Surrogate-model predictions

When P6/mmm TiB<sub>2</sub> (0001)/F-43m TbNiSb (100) is calculated with ML-r2SCAN+rVV10 (remark: this method failed a lab check: work of separation), the ideal work of separation is 3.3 J/m².